Surrogate-model predictions

[ML-estimated HSE06] 4H-CSi (space group P63mc, No. 186), defect pair of beryllium on the carbon site and boron on the silicon site: pairing energy (isolated defects minus complex) for B_Si^{1-} + Be_C^{1+} ⇌ (B_Si-Be_C)^{0} = 1.93 eV
[surrogate HSE06] monoclinic O2Zr, defect pair of interstitial sodium and arsenic on the zirconium site: pairing energy (isolated defects minus complex) for Fermi level at the host's own trapped hole's level = 0.28 eV
[estimated HSE06] monoclinic HfO2, defect pair of interstitial copper and interstitial copper: pairing energy (isolated defects minus complex) for Cu_i^{1+} + Cu_i^{2+} ⇌ (Cu_i-Cu_i)^{3+} = -0.09 eV
[ML-estimated HSE06] wurtzite ZnO (space group P63mc), C on O's site next to interstitial H: pairing energy (isolated defects minus complex) for neutral pair from neutral constituents = 1.97 eV
[surrogate HSE06] HfO4Si (space group I41/amd, No. 141), defect pair of interstitial sodium and interstitial copper: pairing energy (isolated defects minus complex) for Cu_i^{1-} + Na_i^{1-} ⇌ (Cu_i-Na_i)^{2-} = 0.75 eV
[ML-estimated HSE06] h-BN (space group P63/mmc, No. 194), defect pair of zinc on the boron site and boron on the nitrogen site: pairing energy (isolated defects minus complex) for B_N^{1+} + Zn_B^{1+} + h⁺ ⇌ (B_N-Zn_B)^{3+} = 4.66 eV
[ML-HSE06] hexagonal La2O3, defect pair of zirconium on the lanthanum site and tungsten on the lanthanum site: pairing energy (isolated defects minus complex) for W_La^{1+} + Zr_La^{1+} ⇌ (W_La-Zr_La)^{2+} = 0.26 eV
[surrogate HSE06] beta-Ga2O3 (space group C2/m), I on O's site next to a vacancy of Ga: pairing energy (isolated defects minus complex) for I_O^{1+} + v_Ga^{1+} ⇌ (I_O-v_Ga)^{2+} = 4.06 eV
[estimated HSE06] AsGa, defect pair of interstitial lithium and zirconium on the gallium site: pairing energy (isolated defects minus complex) for Zr_Ga^{1+} + Li_i^{1+} ⇌ (Zr_Ga-Li_i)^{2+} = -0.26 eV
[estimated HSE06] α-Al2O3 (space group R-3c, No. 167), defect pair of selenium on the oxygen site and chlorine on the oxygen site: pairing energy (isolated defects minus complex) for Cl_O^{1-} + Se_O^{0} ⇌ (Cl_O-Se_O)^{1-} = 0.75 eV
[surrogate HSE06] AlN, defect pair of a missing nitrogen atom and strontium on the aluminum site: pairing energy (isolated defects minus complex) for Sr_Al^{1-} + v_N^{1-} ⇌ (Sr_Al-v_N)^{2-} = 1.3 eV
[ML-estimated HSE06] α-quartz O2Si, defect pair of oxygen on the silicon site and carbon on the silicon site: pairing energy (isolated defects minus complex) for C_Si^{0} + O_Si^{1+} ⇌ (C_Si-O_Si)^{1+} = 1.26 eV
[estimated HSE06] diamond cubic Si (space group Fd-3m), interstitial Cu next to interstitial N: pairing energy (isolated defects minus complex) for Fermi level at the conduction band minimum = 1.37 eV
[ML-HSE06] β-N4Si3, defect pair of zirconium on the silicon site and oxygen on the nitrogen site: pairing energy (isolated defects minus complex) for Fermi level at the conduction band minimum = 0.3 eV
[ML-predicted HSE06] CaF2 (space group Fm-3m), I on F's site next to Ni on Ca's site: pairing energy (isolated defects minus complex) for Fermi level in the middle of the gap = 1.57 eV
[estimated HSE06] InP, defect pair of a missing indium atom and carbon on the indium site: pairing energy (isolated defects minus complex) for C_In^{1+} + v_In^{2-} ⇌ (C_In-v_In)^{1-} = 1.07 eV
[ML-predicted HSE06] rutile GeO2, defect pair of strontium on the germanium site and lithium on the germanium site: pairing energy (isolated defects minus complex) for neutral pair from neutral constituents = 2.83 eV
[estimated HSE06] Si2N2O (space group Cmc21), C on N's site next to Ta on Si's site: pairing energy (isolated defects minus complex) for C_N^{0} + Ta_Si^{1+} ⇌ (C_N-Ta_Si)^{1+} = -0.12 eV
[ML-predicted HSE06] CdTe, defect pair of aluminum on the cadmium site and aluminum on the cadmium site: pairing energy (isolated defects minus complex) for Al_Cd^{1+} + Al_Cd^{1+} ⇌ (Al_Cd-Al_Cd)^{2+} = -0.26 eV
[surrogate HSE06] HfZrO4 (space group Pc), O on Hf's site next to Sb on Zr's site, an ordered alloy: pairing energy (isolated defects minus complex) for O_Hf^{1-} + Sb_Zr^{1+} ⇌ (O_Hf-Sb_Zr)^{0} = 0.54 eV
[ML-predicted HSE06] Ge, defect pair of a substitutional tin atom and a substitutional silicon atom: pairing energy (isolated defects minus complex) for Si_Ge^{0} + Sn_Ge^{0} ⇌ (Si_Ge-Sn_Ge)^{0} = 0.01 eV
[estimated HSE06] SeZn, defect pair of lithium on the zinc site and arsenic on the zinc site: pairing energy (isolated defects minus complex) for As_Zn^{1-} + Li_Zn^{1-} ⇌ (As_Zn-Li_Zn)^{2-} = -0.26 eV
[ML-estimated HSE06] GaInO4Zn (space group P2/m, No. 10), defect pair of lanthanum on the gallium site and boron on the indium site, long-range-ordered alloy: pairing energy (isolated defects minus complex) for Fermi level at the valence band maximum = 0.74 eV
[ML-predicted HSE06] zinc-blende GeSi (space group F-43m, No. 216), defect pair of interstitial manganese and aluminum on the germanium site, long-range-ordered alloy: pairing energy (isolated defects minus complex) for Fermi level at the valence band maximum = 0.99 eV
[surrogate HSE06] wurtzite GaN (space group P63mc), Sc on Ga's site next to interstitial C: pairing energy (isolated defects minus complex) for Sc_Ga^{0} + C_i^{1-} ⇌ (Sc_Ga-C_i)^{1-} = 0.65 eV
[surrogate HSE06] alpha-BeO, defect pair of oxygen on the beryllium site and cadmium on the beryllium site: pairing energy (isolated defects minus complex) for Cd_Be^{0} + O_Be^{2-} ⇌ (Cd_Be-O_Be)^{2-} = 1.27 eV
[estimated HSE06] rutile O2Sn, defect pair of tellurium on the oxygen site and cadmium on the tin site: pairing energy (isolated defects minus complex) for Cd_Sn^{0} + Te_O^{6+} ⇌ (Cd_Sn-Te_O)^{6+} = 3.91 eV
[surrogate HSE06] tetragonal SrTiO3 (space group I4/mcm), P on Sr's site next to interstitial Sr: pairing energy (isolated defects minus complex) for Fermi level in the middle of the gap = 0.19 eV
[surrogate HSE06] GaSb, defect pair of interstitial chromium and tungsten on the gallium site: pairing energy (isolated defects minus complex) for W_Ga^{1-} + Cr_i^{0} ⇌ (W_Ga-Cr_i)^{1-} = 0.68 eV
[ML-predicted HSE06] MgO, defect pair of scandium on the magnesium site and iron on the magnesium site: pairing energy (isolated defects minus complex) for Fermi level at the conduction band minimum = 0.57 eV
[surrogate HSE06] cubic Sc2O3 (space group Ia-3), Br on O's site next to a vacancy of Sc: pairing energy (isolated defects minus complex) for Fermi level at the conduction band minimum = 1.39 eV
[estimated HSE06] TeZn, defect pair of niobium on the zinc site and arsenic on the zinc site: pairing energy (isolated defects minus complex) for As_Zn^{0} + Nb_Zn^{1+} ⇌ (As_Zn-Nb_Zn)^{1+} = 0.18 eV